Properties predicted by machine learning for materials that may not exist:

formula & theory & remark & result \\
\hline
amorphous Ti67Si33 oxide & ML-r²SCAN & a learned potential made the glass & estimated gap with tail states 3.0 eV \\
glassy Ge-Te-Se-Si (22 at.% Te, 20 at.% Se and 8 at.% Si, balance Ge) & ML-r²SCAN+D3 & a learned potential made the glass & estimated gap without tail states 1.2 eV \\
glassy Se-Ga-As (25 at.% Ga and 20 at.% As, balance Se) & ML-r²SCAN+D3 & a learned potential made the glass & estimated gap without tail states 1.8 eV \\
glassy Se-As (28 at.% As, balance Se) & ML-r²SCAN+D3 & a learned potential made the glass & estimated gap without tail states 1.6 eV \\
amorphous Si56Sc44 oxynitride with 36% N & ML-HSE06 & a learned potential made the glass & estimated gap with tail states 4.2 eV \\
amorphous Ta53Al38Ti9 oxide & ML-HSE06 & a learned potential made the glass & estimated gap with tail states 4.6 eV \\
glassy Te-Ge-As (24 at.% Ge and 21 at.% As, balance Te) & ML-r²SCAN+D3 & a learned potential made the glass & estimated gap without tail states 1.0 eV \\
glassy GeSiTe$_{2}$ & ML-r²SCAN+D3 & a learned potential made the glass & estimated gap without tail states 1.2 eV \\
glassy aluminum tantalum oxide (Al$_{0.71}$Ta$_{0.29}$O$_{1.79}$) & ML-HSE06 & a learned potential made the glass & estimated gap with tail states 5.0 eV \\
glassy (Al$_{0.37}$La$_{0.28}$Y$_{0.23}$Sc$_{0.12}$)$_{2}$O$_{3}$ & ML-HSE06 & a learned potential made the glass & estimated gap with tail states 5.2 eV \\
amorphous Si15Te72Se13 & ML-HSE06 & a learned potential made the glass & estimated gap without tail states 1.5 eV \\
amorphous Si75Mg25 oxynitride with 21% N & ML-r²SCAN & a learned potential made the glass & estimated gap with tail states 3.6 eV \\
amorphous Sb31Ge8S61 & ML-r²SCAN+D3 & a learned potential made the glass & estimated gap without tail states 2.0 eV \\
glassy Si-Al-La-O (cation ratio Si:Al:La = 79:12:9) & ML-r²SCAN & a learned potential made the glass & estimated gap with tail states 4.5 eV \\
glassy scandium titanium silicon oxide (Sc$_{0.75}$Ti$_{0.15}$Si$_{0.1}$O$_{1.625}$) & ML-HSE06 & a learned potential made the glass & estimated gap with tail states 4.6 eV \\
glassy silicon scandium lanthanum oxide (Si$_{0.64}$Sc$_{0.29}$La$_{0.07}$O$_{1.82}$) & ML-HSE06 & a learned potential made the glass & estimated gap with tail states 5.7 eV \\